Estimates, from a fitted model

For each compound: ML-estimated forbidden gap [eV]; ML-estimated formation enthalpy [eV atom⁻¹]; ML-estimated total thermal conductivity [W/(m K)]; ML-estimated high-frequency permittivity
BaSm$_2$Se$_4$ = 2.14 -2.23 1.23 6.5
C$_{0.8}$N$_{0.2}$ = 3.22 0.20 63 4.5
GaCuSe1.6S0.4 = 1.84 -0.60 2.93 7.4
SrMg4Se5 [F-43m] = 3.48 -1.66 2.36 5.1
N$_2$O$_2$(Se$_2$O$_5$)(SeO$_3$)$_2$ [Pc, no. 7] = 3.76 -0.45 1.33 3.5
Ag$_2$HgSiTe$_{3.97}$S$_{0.03}$ = 0.93 -0.14 0.433 10
BiAl3La0.4B3.6O12 = 4.57 -2.82 3.84 3.6
K$_3$B$_6$ClSe$_{10}$ = 2.67 -0.63 1.34 4.4
Ru$_{0.9}$Cl$_{0.1}$S$_{1.92}$ = 1.36 -0.66 11.4 13
TlH$_4$NCl$_{0.8}$Br$_{3.2}$ = 3.20 -0.56 0.440 3.5
NdV$_{0.97}$Cr$_{0.03}$O$_4$ = 3.47 -3.14 6.4 3.9
AgZnAlSe$_3$ = 2.48 -0.77 0.78 5.9
SiOS = 5.57 -1.97 6.9 3.2
LaMn$_2$PO$_3$ = 1.53 -2.42 2.59 6.3
NbCuN$_{1.9}$Ge$_{0.1}$ = 1.42 -0.56 6.8 14
K$_5$In$_2$S$_6$ = 3.02 -1.25 1.23 3.7
Ga$_5$Nb$_{0.09}$P$_{2.91}$SSe$_2$ = 2.00 -0.70 3.78 7.6
SmSbO$_4$ = 4.13 -2.66 5.2 3.9
Y$_2$ClIO$_2$ = 4.99 -3.26 3.32 4.0
Cd0.29SeZn0.71 = 2.29 -0.81 3.62 6.0
SbICl$_{1.2}$Br$_{0.8}$F$_6$ = 2.80 -1.60 0.81 2.8
KF$_{0.98}$H$_{0.02}$ [Fm-3m, no. 225] = 10.43 -2.93 5.1 1.8
CdCu$_2$GeSe$_3$S = 1.50 -0.43 1.53 8
Ni$_{0.8}$Cu$_{0.2}$TeO$_3$ = 2.79 -1.19 2.24 4.5
Al$_{0.03}$In$_{3.97}$Se$_3$ = 0.68 -0.46 0.74 13
KSmH$_2$S$_2$O$_9$ = 7.09 -2.09 1.21 2.6
LiLa$_2$Al$_3$O$_8$ = 6.01 -3.49 2.89 3.7
In$_{0.27}$Ga$_{1.73}$O$_3$ [P-1, no. 2] = 4.44 -2.20 9.1 3.6
Na$_2$Tl$_2$S$_3$Br$_2$O$_{18}$ = 3.79 -0.96 1.10 3.0
BeCd$_4$O$_5$ = 2.61 -1.64 4.94 4.6
PrSbO4 = 3.75 -2.65 4.51 4.0
RbTlCl$_4$ = 3.39 -1.33 0.70 2.8